# Learned estimates of DFT results for materials that may not exist (not first-principles results)

BSe (P-3m1), interstitial H
functional: an ML model of the study of a defect (r2SCAN+rVV10, against HSE06's band edges)
remark: further charges may be stable
defect formation energy at mid-gap under the most favorable growth conditions: 2.50 eV

Ca15OsO16 (P4/mmm, tetragonal), ruthenium substituting for calcium (RuCa), in the growth that favours it most
functional: ML-r2SCAN with HSE06 band edges
remark: further charges may be stable
energy of defect formation with the Fermi level at the gap centre: 2.69 eV

osmium sesquisilicide (Pbcn, orthorhombic), phosphorus substituting for silicon (PSi), in the growth that favours it most
functional: ML-r2SCAN with HSE06 band edges
remark: further charges may be stable
energy of defect formation with the Fermi level at the gap centre: 0.37 eV

Zn3SeTe2 (Cc, monoclinic), selenium vacancy (VSe), in the growth that favours it most
functional: ML-r2SCAN with HSE06 band edges
remark: further charges may be stable
energy of defect formation with the Fermi level at the gap centre: 2.16 eV

ordered InAs0.5P0.5 (P-4m2, tetragonal), palladium substituting for arsenic (PdAs), in the growth that favours it most
functional: ML-r2SCAN+rVV10 with HSE06 band edges
remark: further charges may be stable
energy of defect formation with the Fermi level at the gap centre: 1.94 eV

ordered In0.2Al0.8Sb (Imm2, orthorhombic), tellurium substituting for antimony (TeSb), in the growth that favours it most
functional: ML-r2SCAN+rVV10 with HSE06 band edges
remark: further charges may be stable
energy of defect formation with the Fermi level at the gap centre: 0.62 eV

ordered AgGa0.5Al0.5S2 (I-4, tetragonal), zinc substituting for aluminum (ZnAl), in the growth that favours it most
functional: ML-r2SCAN+rVV10 with HSE06 band edges
remark: further charges may be stable
energy of defect formation with the Fermi level at the gap centre: 0.09 eV

BaZn2(PO4)2 (P21/c), interstitial Sr, in the growth that favours it most
functional: ML-r2SCAN with HSE06 band edges
remark: further charges may be stable
energy of defect formation with the Fermi level at the gap centre: 1.41 eV

ordered Zr0.5Ti0.5IrSb (Pm, monoclinic), phosphorus substituting for antimony (PSb), in the growth that favours it most
functional: ML-r2SCAN with HSE06 band edges
remark: further charges may be stable
energy of defect formation with the Fermi level at the gap centre: 0.97 eV

Sr3Ta14In6O47 (Cmm2, orthorhombic), hydrogen interstitial (H_i)
functional: an ML model of the study of a defect (r2SCAN, against HSE06's band edges)
remark: further charges may be stable
defect formation energy at mid-gap under the most favorable growth conditions: -0.29 eV

La2W2O9 (P-1), interstitial H
functional: an ML model of the study of a defect (r2SCAN, against HSE06's band edges)
remark: further charges may be stable
defect formation energy at mid-gap under the most favorable growth conditions: -0.32 eV

Ge(TeO3)2 (P2_1/c, monoclinic), nitrogen substituting for oxygen (NO), in the growth that favours it most
functional: ML-r2SCAN with HSE06 band edges
remark: further charges may be stable
energy of defect formation with the Fermi level at the gap centre: 3.45 eV

Ga4AsN3 (P-43m, cubic), selenium substituting for nitrogen (SeN), in the growth that favours it most
functional: ML-r2SCAN with HSE06 band edges
remark: further charges may be stable
energy of defect formation with the Fermi level at the gap centre: 1.38 eV

Sr3P4 (Fdd2), Se on P's site, in the growth that favours it most
functional: ML-r2SCAN+rVV10 with HSE06 band edges
remark: further charges may be stable
energy of defect formation with the Fermi level at the gap centre: 1.15 eV

ScBiO3 (I41/amd), interstitial H, in the growth that favours it most
functional: ML-r2SCAN with HSE06 band edges
remark: further charges may be stable
energy of defect formation with the Fermi level at the gap centre: 0.38 eV

Ag3NbSe2O2 (Cmm2, orthorhombic), strontium substituting for silver (SrAg), in the growth that favours it most
functional: ML-r2SCAN+rVV10 with HSE06 band edges
remark: further charges may be stable
energy of defect formation with the Fermi level at the gap centre: 2.13 eV

CuZnBeAlTe4 (I-4, tetragonal), zinc vacancy (VZn), in the growth that favours it most
functional: ML-r2SCAN+rVV10 with HSE06 band edges
remark: further charges may be stable
energy of defect formation with the Fermi level at the gap centre: -0.17 eV

ordered In0.5Al0.5F3 (P-31c, trigonal), fluorine interstitial (F_i), in the growth that favours it most
functional: ML-r2SCAN with HSE06 band edges
remark: further charges may be stable
energy of defect formation with the Fermi level at the gap centre: 2.12 eV

Ag2AlBSe4 (I-4, tetragonal), lithium interstitial (Li_i), in the growth that favours it most
functional: ML-r2SCAN with HSE06 band edges
remark: further charges may be stable
energy of defect formation with the Fermi level at the gap centre: 1.41 eV

CaCo2O4 (Pnma, orthorhombic), lithium substituting for calcium (LiCa), in the growth that favours it most
functional: ML-r2SCAN with HSE06 band edges
remark: further charges may be stable
energy of defect formation with the Fermi level at the gap centre: 0.50 eV

CaGeSiO5 (C2/c, monoclinic), lanthanum substituting for calcium (LaCa), in the growth that favours it most
functional: ML-r2SCAN with HSE06 band edges
remark: further charges may be stable
energy of defect formation with the Fermi level at the gap centre: -0.09 eV

V2O3(SeO3)2 (P2_1/c, monoclinic), carbon substituting for oxygen (C_O), in the growth that favours it most
functional: ML-r2SCAN+rVV10 with HSE06 band edges
remark: further charges may be stable
energy of defect formation with the Fermi level at the gap centre: 4.39 eV

BaAsSe3 (P2_1/c, monoclinic), sulfur substituting for selenium (SSe), in the growth that favours it most
functional: ML-r2SCAN+rVV10 with HSE06 band edges
remark: further charges may be stable
energy of defect formation with the Fermi level at the gap centre: -0.01 eV

CaAl2HfN4 (I-42m, tetragonal), nickel interstitial (Ni_i)
functional: an ML model of the study of a defect (r2SCAN, against HSE06's band edges)
remark: further charges may be stable
defect formation energy at mid-gap under the most favorable growth conditions: 2.95 eV